Machine-learning estimates, not calculations

[ML-r2SCAN+rVV10] P3_121 AlAsO4 (01-12) on top of R-3c AlF3 (10-14): work of separation = 1.29 J/m^2
[ML-r2SCAN+rVV10] Pm-3m AuZn (110) on top of P4_2/mnm MgH2 (100) (remark: this method failed a lab check: work of separation): work of separation = 1.12 J/m^2
[ML-r2SCAN+rVV10] P6_3/mmc Ho (0001) on top of Pnma Ir2Si (010): work of separation = 4.37 J/m^2
[ML-r2SCAN+rVV10] I4/mmm Y2BiO2 (101) on top of Fm-3m SrO (100) (remark: this method failed a lab check: work of separation): work of separation = 1.1 J/m^2
[ML-r2SCAN+rVV10] Pm-3m FeRh (110) on top of P-3m1 Li2CeP2 (0001) (remark: this method failed a lab check: work of separation): work of separation = 1.58 J/m^2
[ML-r2SCAN+rVV10] Im-3m W (111) on top of Pm-3m ScAl3 (111): work of separation = 3.73 J/m^2
[ML-r2SCAN+rVV10] Fm-3m Pd (110) on top of P-3m1 Ta2C (0001): work of separation = 5.35 J/m^2
[ML-r2SCAN+rVV10] Pm-3m TbZn (110) on top of Pm-3m ScRh3 (110): work of separation = 3.93 J/m^2